Rough figures, taken from calculations and perturbed at random

{"formula": "wurtzite GaN", "sg": "P63mc", "case": "B on Ga's site next to Mg on Ga's site", "xc": "approximate hybrid DFT (HSE06)", "binding energy (B_Ga^0 + Mg_Ga^0 ⇌ (B_Ga–Mg_Ga)^0, positive if bound) [eV]": 0.58}
{"formula": "hexagonal La2O3", "case": "N on the O site complexed with an O-site vacancy", "xc": "approximate hybrid DFT (HSE06)", "remark": "a level of N_O–v_O may be missing", "binding energy (N_O^-1 + V_O^+1 ⇌ (N_O–V_O)^0, positive if bound) [eV]": -0.23}
{"formula": "monoclinic HfO2", "case": "Sr on the Hf site complexed with Zr on the Hf site", "xc": "approximate hybrid DFT (HSE06)", "remark": "the host may rearrange around Sr_Hf–Zr_Hf(+1); the host may rearrange around Sr_Hf(+1)", "binding energy (Sr_Hf^+1 + Zr_Hf^0 ⇌ (Sr_Hf–Zr_Hf)^+1, positive if bound) [eV]": 0.15}
{"formula": "monoclinic InGaZnO4", "sg": "P2/m", "case": "Li on the Zn site complexed with a Ga-site vacancy, ordered alloy", "xc": "approximate hybrid DFT (HSE06)", "remark": "Li_Zn–v_Ga(0) can rearrange into a lower defect; Li_Zn–v_Ga can rearrange into a lower defect; the host may rearrange around v_Ga(0); v_Ga can rearrange into a lower defect", "binding energy (Li_Zn^0 + V_Ga^0 ⇌ (Li_Zn–V_Ga)^0, positive if bound) [eV]": 1.11}
{"formula": "bixbyite In2O3", "sg": "Ia-3", "case": "interstitial H next to interstitial H", "xc": "approximate hybrid DFT (HSE06)", "binding energy (Fermi level in the middle of the gap, positive if bound) [eV]": -0.25}
{"formula": "alpha-quartz SiO2", "sg": "P3221", "case": "As on Si's site next to N on O's site", "xc": "approximate hybrid DFT (HSE06)", "binding energy (As_Si^+1 + N_O^0 ⇌ (As_Si–N_O)^+1, positive if bound) [eV]": 0.34}
{"formula": "diamond-cubic Ge", "case": "substitutional Sn complexed with substitutional Sn", "xc": "approximate hybrid DFT (HSE06)", "binding energy (Sn_Ge^0 + Sn_Ge^0 ⇌ (Sn_Ge–Sn_Ge)^0, positive if bound) [eV]": 0.03}
{"formula": "β-Ga2O3", "sg": "C2/m", "case": "Fe on the Ga site complexed with Sn on the Ga site", "xc": "approximate hybrid DFT (HSE06)", "binding energy (Fe_Ga^0 + Sn_Ga^+1 ⇌ (Fe_Ga–Sn_Ga)^+1, positive if bound) [eV]": 0.19}
{"formula": "wurtzite ZnO", "sg": "P63mc", "case": "Cu on the Zn site complexed with Sn on the Zn site", "xc": "approximate hybrid DFT (HSE06)", "binding energy (neutral defects, positive if bound) [eV]": 0.78}
{"formula": "4H-SiC", "case": "P on the Si site complexed with a H interstitial defect", "xc": "approximate hybrid DFT (HSE06)", "binding energy (neutral defects, positive if bound) [eV]": 2.57}
{"formula": "monoclinic ZrO2", "sg": "P21/c", "case": "interstitial H next to interstitial H", "xc": "approximate hybrid DFT (HSE06)", "binding energy (H_i^-1 + H_i^-1 ⇌ (H_i–H_i)^-2, positive if bound) [eV]": 0.02}
{"formula": "CuAu-type InGaAs2", "case": "C on the As site complexed with a H interstitial defect, ordered alloy", "xc": "approximate hybrid DFT (HSE06)", "binding energy (neutral defects, positive if bound) [eV]": 2.08}
{"formula": "diamond cubic Si", "sg": "Fd-3m", "case": "substitutional Bi complexed with substitutional P", "xc": "approximate hybrid DFT (HSE06)", "binding energy (Bi_Si^0 + P_Si^+1 ⇌ (Bi_Si–P_Si)^+1, positive if bound) [eV]": 0.07}
{"formula": "wurtzite AlN", "case": "C on the N site complexed with Ca on the Al site", "xc": "approximate hybrid DFT (HSE06)", "binding energy (Fermi level at the conduction band minimum, positive if bound) [eV]": -0.64}
{"formula": "zinc blende GaAs", "sg": "F-43m", "case": "Ga-on-As antisite complexed with In on the Ga site", "xc": "approximate hybrid DFT (HSE06)", "binding energy (Ga_As^+1 + In_Ga^0 ⇌ (Ga_As–In_Ga)^+1, positive if bound) [eV]": 0.06}
{"formula": "cubic C", "sg": "Fd-3m", "case": "Al–vacancy pair", "xc": "approximate hybrid DFT (HSE06)", "binding energy (Al_C^-1 + V_C^-1 ⇌ (Al_C–V_C)^-2, positive if bound) [eV]": 6.09}